ML-r2SCAN + spin-orbit coupling predicts that ordered K₀.₅Li₀.₅AgF₂ (#4) has a r2SCAN+SOC band gap of 1.39 eV.

ML-r2SCAN predicts that Al2Cu2B2IrRu3 (P4/mmm) has an ε2^inter(2 eV) of 16.4.